formula & system & theory & E$_f$ [eV] \\
\hline
luzonite-type InGa$_3$N$_4$ & neutral Ga monovacancy, μ_Ga at the Ga-rich limit & ML-r²SCAN & 7.2 \\